Machine-learning estimates, not calculations

ML-predicted r²SCAN+rVV10 run on Cmcm HfSi2(010) on R-3m Ge4As2Te7(0001) (remark: this method failed a lab check: work of separation) finished: separation work = 1.7 J m-2
ML-predicted r²SCAN+rVV10 run on P63/mmc Cr2AlC(0001) on P3221 SiO2(10-11) (remark: this method failed a lab check: work of separation) finished: separation work = 2.67 J m-2
ML-predicted r²SCAN+rVV10 run on orthorhombic Ba₂ZnAs₂(010)/orthorhombic SrSi₆N₈(100) finished: separation work = 1.66 J m-2
ML-predicted r²SCAN+rVV10 run on tetragonal MoB(001)/cubic TiRu(111) finished: separation work = 4.5 J m-2
ML-predicted r²SCAN+rVV10 run on Pm-3m Sr3SnO(100) on Fm-3m YSe(100) finished: separation work = 0.88 J m-2
ML-predicted r²SCAN+rVV10 run on tetragonal Ti₂N(111)/cubic Rb₂O(110) (remark: this method failed a lab check: work of separation) finished: separation work = 1.35 J m-2
ML-predicted r²SCAN+rVV10 run on cubic CoSi(111)/rhombohedral La₄Ti₃O₁₂(01-12) (remark: this method failed a lab check: work of separation) finished: separation work = 1.41 J m-2
ML-predicted r²SCAN+rVV10 run on Ga₂O₃(0001) (corundum type) with a Ru(0001) overlayer (remark: this method failed a lab check: a work of adhesion's change between two substrates) finished: ideal work of separation (W_sep) = 1.62 J m-2
ML-predicted r²SCAN+rVV10 run on cubic TmMg(110)/trigonal BeF₂(10-10) (remark: this method failed a lab check: work of separation) finished: separation work = 1.2 J m-2
ML-predicted r²SCAN+rVV10 run on I4/mmm Ba4Sb2O(001) on Fd-3m C(110) finished: separation work = 1 J m-2
ML-predicted r²SCAN+rVV10 run on Fm-3m Pb(100) on P63/mmc Ru(10-11) finished: separation work = 2.71 J m-2
ML-predicted r²SCAN+rVV10 run on Cmmm Nb5B6(010) on Pmn21 Cu2ZnSiS4(110) (remark: this method failed a lab check: work of separation) finished: separation work = 2.2 J m-2
ML-predicted r²SCAN+rVV10 run on cubic Nb₃Sn(111)/rhombohedral Th₃N₄(0001) (remark: this method failed a lab check: work of separation) finished: separation work = 2.35 J m-2
ML-predicted r²SCAN+rVV10 run on rhombohedral KSmS₂(0001)/rhombohedral Ga₂O₃(0001) finished: separation work = 0.62 J m-2
ML-predicted r²SCAN+rVV10 run on tetragonal Hf₃Si₂(111)/cubic Al(100) finished: separation work = 3.16 J m-2
ML-predicted r²SCAN+rVV10 run on P63/mmc NiAs(10-11) on R-3m PtCoO2(11-20) finished: separation work = 2.11 J m-2
ML-predicted r²SCAN+rVV10 run on orthorhombic CaH₂(011)/rhombohedral Ba₃Nb₂O₈(01-12) finished: separation work = 0.98 J m-2
ML-predicted r²SCAN+rVV10 run on monoclinic ZrTe₃(10-1)/tetragonal CaGeN₂(001) (remark: this method failed a lab check: work of separation) finished: separation work = 1.18 J m-2
ML-predicted r²SCAN+rVV10 run on tetragonal MoSi₂(001)/hexagonal Sc₅Si₃(0001) finished: separation work = 3.23 J m-2
ML-predicted r²SCAN+rVV10 run on cubic Co₂MnSi(110)/monoclinic ZrMo₂O₈(001) (remark: this method failed a lab check: work of separation) finished: separation work = 1.25 J m-2
ML-predicted r²SCAN+rVV10 run on monoclinic PbTi₃O₇(001)/orthorhombic InGaN₂(110) [wurtzite (10-10)] finished: separation work = 1.28 J m-2
ML-predicted r²SCAN+rVV10 run on Fm-3m AgBr(111) on R-3m NaErS2(0001) finished: separation work = 1.1 J m-2
ML-predicted r²SCAN+rVV10 run on B-terminated aluminium diboride-structured TiB₂(0001) with a Nb(110) overlayer (remark: this method has passed no lab check, and failed one on pairs that react) finished: ideal work of separation (W_sep) = 6.96 J m-2
ML-predicted r²SCAN+rVV10 run on zircon-structured YVO₄(110) with a Pd(001) overlayer (remark: this method failed a lab check: a work of adhesion's change between two substrates) finished: ideal work of separation (W_sep) = 0.98 J m-2
ML-predicted r²SCAN+rVV10 run on I41/amd Mo2N(100) on Fm-3m VN(100) finished: separation work = 3.91 J m-2
ML-predicted r²SCAN+rVV10 run on hexagonal WS₂(0001)/trigonal HfSe₂(0001) finished: separation work = 0.25 J m-2
ML-predicted r²SCAN+rVV10 run on monoclinic LaTaO₄(001)/cubic Cu₃TaS₄(110) finished: separation work = 1 J m-2
ML-predicted r²SCAN+rVV10 run on cubic LaSn₃(110)/cubic Ta₃Al₂C(100) finished: separation work = 2.57 J m-2
ML-predicted r²SCAN+rVV10 run on hexagonal MoP(10-11)/tetragonal KN₃(100) (remark: this method failed a lab check: work of separation) finished: separation work = 0.98 J m-2
ML-predicted r²SCAN+rVV10 run on Pm-3m Cu3Au(111) on P3121 IrGe4(0001) finished: separation work = 2.36 J m-2
ML-predicted r²SCAN+rVV10 run on cubic ScS(100)/orthorhombic CuSe₂(010) finished: separation work = 1.44 J m-2
ML-predicted r²SCAN+rVV10 run on cubic YH₂(111)/hexagonal Li₃P(10-10) (remark: this method failed a lab check: work of separation) finished: separation work = 0.72 J m-2